Neural-network predictions for possibly hypothetical materials (not first-principles results)

We ran ML-r2SCAN meta-GGA on a RuZr gate on a-HfO2 (remark: a learned potential made the glass) and found that its unrelaxed W_ad is 3.27 J/m2. When O vacancy (Vac(O)) diffusion in trigonal Dy4O5S (P-3m1) (ion charge: -2, path: the easiest) is calculated with ML-r2SCAN on a learned potential's paths, the migration barrier is 0.80 eV.